Approximate values: calculated results with some random noise added.

As for substitutional B on the Al or Ga site at the Al0.25Ga0.75N/GaN(0001) heterointerface (sheet concentration of 2.85×10¹⁴ atoms/cm²), the impurity energy difference (Al0.25Ga0.75N bulk minus GaN bulk) with approximate r²SCAN comes out at -0.15 eV.
For a system consisting of Pb_Ge or Pb_Si at the Ge/Si(001) interface (sheet concentration of 1.69×10¹⁴ atoms/cm²), the approximate r²SCAN E(impurity in Ge) − E(impurity in Si) is about -0.1 eV.
Q: What is the approximate HSE06 partitioning energy (bulk Si0.5Ge0.5 minus bulk Si) for a substitutional Al impurity (Ge or Si site) at the Si0.5Ge0.5-on-Si(110) interface (sheet concentration of 1.19×10¹⁴ atoms/cm²) (remark: the alloy is an ordered stand-in)? A: -0.3 eV.
The value we adopt for the approximate r²SCAN E(impurity in Ge) − E(impurity in Si) of Mg in place of Ge or Si at the interface of Ge on Si(111) (1.95×10¹⁴ per cm²) is about -1.18 eV.
Estimated partitioning energy (bulk Si0.5Ge0.5 minus bulk Si) for Mg in place of Ge or Si at the interface of Si0.5Ge0.5 on Si(110) (1.19×10¹⁴ per cm²) (remark: another sort of site lies lower; the alloy is an ordered stand-in) (approximate HSE06): about -0.53 eV.
Within approximate r²SCAN, the partitioning energy (bulk Si0.5Ge0.5 minus bulk Si) for a substitutional Zn impurity (Ge or Si site) at the Si0.5Ge0.5-on-Si(111) interface (sheet concentration of 1.95×10¹⁴ atoms/cm²) (remark: the alloy is an ordered stand-in) comes to -0.41 eV.
System: the GaP/Si(001) heterojunction with Cu incorporated interstitially at the interface (sheet concentration of 1.69×10¹⁴ atoms/cm²); functional: approximate r²SCAN; partitioning energy (bulk GaP minus bulk Si): 0.60 eV.
For P incorporated on the As sublattice at the Al0.25Ga0.75As-on-GaAs(001) interface (sheet concentration of 1.56×10¹⁴ atoms/cm²), approximate HSE06 gives the impurity energy difference (Al0.25Ga0.75As bulk minus GaAs bulk) as about -0.05 eV.
The predicted impurity energy difference (AlAs bulk minus GaAs bulk) for substitutional Si on the Al or Ga site at the AlAs/GaAs(001) heterointerface (sheet concentration of 1.56×10¹⁴ atoms/cm²), using approximate r²SCAN, is about 0.00 eV.
Modelling the GaAs/Ge(110) heterojunction with F incorporated interstitially at the interface (sheet concentration of 1.46×10¹⁴ atoms/cm²) with approximate r²SCAN, one finds that the partitioning energy (bulk GaAs minus bulk Ge) is -0.25 eV.
Approximate r²SCAN energy to move the impurity from the Si0.25Ge0.75 interior to the germanium interior for Pb_Ge or Pb_Si at the Ge/Si0.25Ge0.75(001) heterointerface (sheet concentration of 1.59×10¹⁴ atoms/cm²) (remark: the alloy is an ordered stand-in): 0.04 eV.
The partitioning energy (bulk Si0.75Ge0.25 minus bulk Si) that approximate HSE06 assigns to a substitutional Pb impurity (Ge or Si site) at the Si0.75Ge0.25-on-Si(110) interface (sheet concentration of 1.19×10¹⁴ atoms/cm²) (remark: the alloy is an ordered stand-in) is about -0.1 eV.
Within approximate HSE06, the impurity energy difference (In0.5Ga0.5As bulk minus InP bulk) for Te in place of As or P at the interface of In0.5Ga0.5As on InP(001) (1.43×10¹⁴ per cm²) comes to -0.06 eV.
Going by approximate r²SCAN, the impurity energy difference (In0.5Ga0.5As bulk minus InP bulk) for substitutional O on the As or P site at the In0.5Ga0.5As/InP(001) heterointerface (sheet concentration of 1.43×10¹⁴ atoms/cm²) should be 0.2 eV.
